A fitted model's guesses for real and hypothetical materials.

According to ML-DFT (r2SCAN), Ce6BaSiO15 (Fmmm) has a total magnetic moment per atom of 0.000 μ_B/atom.
According to ML-DFT (r2SCAN), La6 P5 Te1 (C2/m) has an average interband dielectric loss factor ε″ over the 800–2500 nm band of 0.3.
According to ML-r2SCAN+U, LaMoF6 (C2/m) has a vibrational free energy at 50 K of 46.2 meV atom⁻¹.
According to ML-DFT (r2SCAN), Al1 Pd1 Ta2 (P4mm) has a stiffness coefficient c$_{66}$ of 78.0 GPa.
At the ML-DFT (r2SCAN) level, V3TaIn2C2 (P3m1) shows a transport spin polarization of -3 %.
At the ML-DFT (r2SCAN) level, Co13 Fe2 Pt1 (P4/mmm) shows an imaginary part of the interband dielectric function at 1.25 eV of 30.1.
At the ML-hybrid DFT (HSE06) level, S12 Te1 Y6 (R-3) shows an estimated minimum vertical gap between the valence and conduction bands of 1.33 eV.
According to ML-DFT (r2SCAN), Mo2 Na1 Nd1 O8 (C222$_1$) has a max. polar LO freq. of 986 cm-1.
According to ML-r2SCAN shifted to the HSE06 gap, F2 O2 Sr2 (C2/m) has an optical anisotropy Δn (589 nm) of 0.093.
According to ML-r2SCAN shifted to the HSE06 gap, CuGa2B4O10 (P21/c) has a long-wavelength refractive-index anisotropy of 0.069.
According to ML-DFT (r2SCAN), Ag1 Ga1 Pd1 (P-6m2) has a reflectivity for light of wavelength 450 nm of 53.0 %.
At the ML-r2SCAN+rVV10 shifted to the HSE06 gap level, Ce1 Cl6 K1 Na1 (P-31c) shows an ideal solar cell efficiency η (thickness L = 0.5 μm, direct absorption) of 1.8 %.
According to ML-DFT (r2SCAN), Zr3C2N (Pnnm) has an imaginary part of the interband dielectric function at 2 eV of 6.01.
According to ML-r2SCAN+rVV10 shifted to the HSE06 gap, O2 Se4 Si2 W1 (P3m1) has a refractive index n$_c$ at 589 nm of 2.42.
According to ML-DFT (r2SCAN), Mn2 Pd3 Ti1 (P4/mmm) has a λ × ρ$_0$ of 22.5 ×10⁻¹⁶ Ω m².
At the ML-DFT (r2SCAN) level, Mn1 Ta1 Ti1 (Imma) shows a reflectivity for light of wavelength 550 nm of 59.1 %.